Estimates, from a fitted model

Columns: ML-estimated bulk modulus B [GPa]; ML-estimated highest zone-centre phonon frequency [cm-1]
germanium carbide (GeC), 198 772
Zr2.86N3.6O0.4, 219 712
ZrAlTiCd, 98 297
EuPd2.97Fe0.03B0.32, 129 304
KHoBr4, 14.6 197
iridium(III) iodide (IrI3), 22.8 190
Mo3Pd2O (P4132), 293 458
Y6HoNbO13, 149 769
LuSbO4, 171 781
boron monoselenide (BSe), 41.0 1045
C4Al4H6, 55 2399
Al0.89B1.84P0.16, 161 958
Gd4Br3O2, 42.7 378
CsEuMn4As4, 32.5 258
Hf3O2, 212 455
KNaSmNbO5, 79 794